compound, theory, remark, result
a-As28Te61Se11, ML-r²SCAN+D3, a learned potential made the glass, estimated bandgap energy with band tails omitted 1.01 eV
a-Al0.47Y0.43Ta0.1O0.8N0.533, ML-r²SCAN, a learned potential made the glass, estimated electronic band gap taking tail states into account 2.96 eV
a-Ge0.84Sr0.16O1.628N0.142, ML-HSE06, a learned potential made the glass, estimated electronic band gap taking tail states into account 4.00 eV
a-Si19Ge7Te74, ML-r²SCAN+D3, a learned potential made the glass, estimated bandgap energy with band tails omitted 1.13 eV
a-La0.51Si0.49O1.023N0.481, ML-HSE06, a learned potential made the glass, estimated electronic band gap taking tail states into account 4.12 eV
amorphous 68.4MgO–22.8Al2O3–3.8Ta2O5–5.1SiO2 (mol%), ML-r²SCAN, a learned potential made the glass, estimated electronic band gap taking tail states into account 3.86 eV
amorphous Si64Ta36 oxynitride with 11% N, ML-HSE06, a learned potential made the glass, estimated electronic band gap taking tail states into account 3.96 eV
amorphous Y52Si30Mg15La3 oxide, ML-HSE06, a learned potential made the glass, estimated electronic band gap taking tail states into account 5.41 eV
amorphous 27.8Al2O3–49.6SiO2–22.6Ta2O5 (mol%), ML-r²SCAN, a learned potential made the glass, estimated electronic band gap taking tail states into account 3.77 eV
a-As52S27Se21, ML-r²SCAN+D3, a learned potential made the glass, estimated bandgap energy with band tails omitted 1.75 eV
a-Sr0.73Al0.27O0.942N0.128, ML-r²SCAN, a learned potential made the glass, estimated electronic band gap taking tail states into account 2.26 eV
a-Sb34Ge13Se53, ML-HSE06, a learned potential made the glass, estimated bandgap energy with band tails omitted 1.75 eV